Estimates from a network trained on simulations for known or invented materials (not calculations):

When the (010) surface of AgNi(SeO4)2 in P-1 (from the bulk band edges) is calculated with ML-DFT-r2SCAN, the VBM depth below vacuum is 8.10 eV.